Au4PtSn (Ibam, No. 72) by ML-r2SCAN => interband ε2 at 0.5 eV 86
Ca6Ga2Sb (Immm, No. 71) by ML-r2SCAN => magnetic moment 0.081 Bohr magnetons per atom
Al2TiO5 (Cmcm, No. 63), interstitial H, defect formation energy minimized over growth conditions by ML-r2SCAN with HSE06 band edges (remark: further charges may be stable) => defect formation energy of the 0 charge state for EF at the valence band edge 1.73 eV
BaIrPO6 (P-31c, No. 163) by ML-r2SCAN => atomization energy per atom with SOC 5.26 eV atom⁻¹
Pt5RhAl4 (P4/mmm, No. 123) by ML-r2SCAN => Poisson ratio 0.336
TaNb5Mo4 (P4/mmm, No. 123) by ML-r2SCAN => reflectivity for light of wavelength 650 nm 59.4 %
RaGeS3 (Pnma, No. 62) by ML-r2SCAN and r2SCAN+rVV10 => ionic dielectric constant 5.5
SrBi2O4 (C2/m) by ML-r2SCAN+rVV10 and r2SCAN => hole–LO-phonon Fröhlich coupling αh 4.8
KScSe2 (I4/mcm, No. 140) by ML-r2SCAN+rVV10 => effective mass of electrons in the (001) plane 1.35 m_e
ScMgPtAu (F-43m, No. 216) by ML-r2SCAN => ε″(633 nm) 4.5
LuV6S8 (P2/c) by ML-r2SCAN => interband ε2 at 1.25 eV 6.0
HfZr3MnPt3 (P2/m, No. 10) by ML-r2SCAN => elastic modulus c44 55.9 GPa